# Machine-learning estimates for possibly hypothetical materials (not calculations)

We ran ML-r2SCAN meta-GGA on a neutral Ni vacancy in Ni5Ge3 [C2/c] (Ni-rich) and found that its ΔM_net is 0.0 μ_B.
When a neutral Ca vacancy in MgCa7O8 [P3m1] (Ca-rich) is calculated with ML-r2SCAN meta-GGA, the ΔM_net is 1.7 μ_B.
We ran ML-r2SCAN meta-GGA on the V_As^{0} defect in stillwellite-type AsBO5Sr (As-rich conditions) and found that its ΔM_net is 1.0 μ_B.
We ran ML-r2SCAN meta-GGA on a neutral Y vacancy in Y3Fe2Ge3 [Cmcm] (Y-rich) and found that its ΔM_net is 0.3 μ_B.
When the V_Cr^{0} defect in Cr2S3 [P21/m, no. 11] (Cr-rich conditions) is calculated with ML-r2SCAN meta-GGA, the ΔM_net is 2.2 μ_B.
When the V_O^{0} defect in CaO11Ta4 [P6322, no. 182] (O-rich conditions) is calculated with ML-r2SCAN meta-GGA, the ΔM_net is 0.0 μ_B.
When the V_C^{0} defect in C3SbZr4 [P63/mmc, no. 194] (C-rich conditions) is calculated with ML-r2SCAN meta-GGA, the ΔM_net is 0.0 μ_B.
When the V_As^{0} defect in As3Fe4 [Cm, no. 8] (As-rich conditions) is calculated with ML-r2SCAN meta-GGA, the ΔM_net is 1.2 μ_B.
When the V_Ca^{0} defect in CaCo2Si [P63/mmc, no. 194] (Ca-rich conditions) is calculated with ML-r2SCAN meta-GGA, the ΔM_net is 0.4 μ_B.
We ran ML-r2SCAN meta-GGA on the V_S^{0} defect in C14H16CuN6S2 [P-1, no. 2] (S-rich conditions) and found that its ΔM_net is -0.1 μ_B.
We ran ML-r2SCAN meta-GGA on a neutral Y vacancy in YCu2 [Imma] (Y-rich) and found that its ΔM_net is 0.0 μ_B.
We ran ML-r2SCAN meta-GGA on the V_Al^{0} defect in Al3Zn [P63/mmc, no. 194] (Al-rich conditions) and found that its ΔM_net is 0.0 μ_B.
We ran ML-r2SCAN meta-GGA on the V_Al^{0} defect in AlC2Pt [C2/m, no. 12] (Al-rich conditions) and found that its ΔM_net is 0.0 μ_B.
When a neutral V vacancy in V2S5 [Pnma] (V-rich) is calculated with ML-r2SCAN+rVV10, the ΔM_net is 0.9 μ_B.
When the V_As^{0} defect in AsCaO6Sb [P312, no. 149] (As-rich conditions) is calculated with ML-r2SCAN meta-GGA, the ΔM_net is 1.0 μ_B.
We ran ML-r2SCAN+rVV10 on the V_Ni^{0} defect in NiS7Ta2 [C2/m, no. 12] (Ni-rich conditions) and found that its ΔM_net is 0.0 μ_B.